* La$_2$SO$_{10}$Te$_2$ (space group #15), tellurium monovacancy (V$_{Te}$), in the growth environment that most promotes this defect: ML-r2SCAN with HSE06 band edges (remark: further charges may be stable) defect formation energy with E$_F$ halfway between the VBM and CBM 3.15 eV
* InSe (space group #12), fluorine replacing selenium (F$_{Se}$), in the growth environment that most promotes this defect: ML-r2SCAN+rVV10 with HSE06 band edges (remark: further charges may be stable) defect formation energy with E$_F$ halfway between the VBM and CBM 0.76 eV
* Al$_2$CaO$_4$-II, beryllium replacing aluminum (Be$_{Al}$): an ML model of the study of a defect (r2SCAN, against HSE06's band edges) (remark: further charges may be stable) defect formation energy (DFE) with E$_F$ at the center of the band gap, under defect-favoring growth conditions 0.73 eV
* SnTiO$_4$ (space group #8), aluminum replacing tin (Al$_{Sn}$), in the growth environment that most promotes this defect: ML-r2SCAN with HSE06 band edges (remark: further charges may be stable) defect formation energy with E$_F$ halfway between the VBM and CBM 0.46 eV
* SnTiO$_3$ (space group #11), hafnium replacing tin (Hf$_{Sn}$), in the growth environment that most promotes this defect: ML-r2SCAN+rVV10 with HSE06 band edges (remark: further charges may be stable) defect formation energy with E$_F$ halfway between the VBM and CBM 1.89 eV
* AlCdAsSe (space group #146), silicon replacing aluminum (Si$_{Al}$), in the growth environment that most promotes this defect: ML-r2SCAN with HSE06 band edges (remark: further charges may be stable) defect formation energy with E$_F$ halfway between the VBM and CBM 0.28 eV
* ZrLi$_{11}$As$_5$ (space group #8), gallium replacing zirconium (Ga$_{Zr}$), in the growth environment that most promotes this defect: ML-r2SCAN+rVV10 with HSE06 band edges (remark: further charges may be stable) defect formation energy with E$_F$ halfway between the VBM and CBM 0.45 eV
* Be$_3$CaMg$_4$Te$_8$ (space group #5), sodium replacing magnesium (Na$_{Mg}$): an ML model of the study of a defect (r2SCAN+rVV10, against HSE06's band edges, with one trapped carrier's self-interaction removed) (remark: further charges may be stable) defect formation energy (DFE) with E$_F$ at the center of the band gap, under defect-favoring growth conditions 0.11 eV
* RaSb2O6 (space group P-31m), Te on Sb's site, in the growth that favours it most: ML-r2SCAN with HSE06 band edges (remark: further charges may be stable) defect formation energy with E$_F$ halfway between the VBM and CBM -0.03 eV
* Sr$_2$PO$_3$N (space group #62), chlorine replacing oxygen (Cl$_{O}$), in the growth environment that most promotes this defect: ML-r2SCAN with HSE06 band edges (remark: further charges may be stable) defect formation energy with E$_F$ halfway between the VBM and CBM 3.05 eV
* MoBaO$_4$ (space group #88), bromine replacing oxygen (Br$_{O}$), in the growth environment that most promotes this defect: ML-r2SCAN with HSE06 band edges (remark: further charges may be stable) defect formation energy with E$_F$ halfway between the VBM and CBM 1.28 eV
* Rh2Ge3S3 (space group R-3), P on S's site, in the growth that favours it most: ML-r2SCAN with HSE06 band edges (remark: further charges may be stable) defect formation energy with E$_F$ halfway between the VBM and CBM -0.10 eV
* ordered In$_{0.25}$Ga$_{0.75}$P (space group #215), manganese replacing gallium (Mn$_{Ga}$): an ML model of the study of a defect (r2SCAN, against HSE06's band edges) (remark: further charges may be stable) defect formation energy (DFE) with E$_F$ at the center of the band gap, under defect-favoring growth conditions 0.39 eV
* ZnRh2Se4 (space group Fd-3m), O on Se's site, in the growth that favours it most: ML-r2SCAN with HSE06 band edges (remark: further charges may be stable) defect formation energy with E$_F$ halfway between the VBM and CBM 1.32 eV
* ordered ZnSn$_{0.5}$Si$_{0.5}$As$_2$ (space group #82), protactinium replacing zinc (Pa$_{Zn}$), in the growth environment that most promotes this defect: ML-r2SCAN with HSE06 band edges (remark: further charges may be stable) defect formation energy with E$_F$ halfway between the VBM and CBM 2.78 eV
* MgCaBa$_2$O$_4$ (space group #4), aluminum replacing magnesium (Al$_{Mg}$): an ML model of the study of a defect (r2SCAN, against HSE06's band edges, with one trapped carrier's self-interaction removed) (remark: further charges may be stable) defect formation energy (DFE) with E$_F$ at the center of the band gap, under defect-favoring growth conditions -1.31 eV
* AgBS2 (space group I-42d), Ni on B's site: an ML model of the study of a defect (r2SCAN, against HSE06's band edges) (remark: further charges may be stable) defect formation energy (DFE) with E$_F$ at the center of the band gap, under defect-favoring growth conditions 0.43 eV
* MoCdTeO$_6$ (space group #113), sodium replacing cadmium (Na$_{Cd}$), in the growth environment that most promotes this defect: ML-r2SCAN+rVV10 with HSE06 band edges (remark: further charges may be stable) defect formation energy with E$_F$ halfway between the VBM and CBM 0.42 eV
* Sn$_3$SrO$_4$ (space group #190), hydrogen at an interstitial site (H$_{i}$): an ML model of the study of a defect (r2SCAN, against HSE06's band edges) (remark: further charges may be stable) defect formation energy (DFE) with E$_F$ at the center of the band gap, under defect-favoring growth conditions 1.41 eV
* Ca2ZrO4 (space group Pbam), interstitial H, in the growth that favours it most: ML-r2SCAN with HSE06 band edges (remark: further charges may be stable) defect formation energy with E$_F$ halfway between the VBM and CBM 0.94 eV
* SrB$_2$S$_4$ (space group #14), aluminum replacing sulfur (Al$_{S}$), in the growth environment that most promotes this defect: ML-r2SCAN with HSE06 band edges (remark: further charges may be stable) defect formation energy with E$_F$ halfway between the VBM and CBM 4.09 eV
* GaZnAgTe$_3$ (space group #8), gallium monovacancy (V$_{Ga}$), in the growth environment that most promotes this defect: ML-r2SCAN+rVV10 with HSE06 band edges (remark: further charges may be stable) defect formation energy with E$_F$ halfway between the VBM and CBM 0.85 eV
* PrOBr (space group #129), fluorine replacing oxygen (F$_{O}$), in the growth environment that most promotes this defect: ML-r2SCAN+rVV10 with HSE06 band edges (remark: further charges may be stable) defect formation energy with E$_F$ halfway between the VBM and CBM -1.59 eV
* ordered W$_{0.5}$Mo$_{0.5}$S$_2$ (space group #174), hydrogen at an interstitial site (H$_{i}$), in the growth environment that most promotes this defect: ML-r2SCAN with HSE06 band edges (remark: further charges may be stable) defect formation energy with E$_F$ halfway between the VBM and CBM 2.10 eV